# A fitted model's guesses for real and hypothetical materials

[ML-r2SCAN shifted to the HSE06 gap] monoclinic Nb4Na2O11 in #15: constringence = 22.2
[ML-r2SCAN+U shifted to the HSE06 gap] Ag2Mn(PO4)2 in P21/c: constringence = 35.7
[ML-r2SCAN+rVV10 shifted to the HSE06 gap] monoclinic InFr2CsO3 in #12: constringence = 21.4
[ML-r2SCAN shifted to the HSE06 gap] hexagonal Hg3Cu4Sb2O12 in #173: constringence = 12.8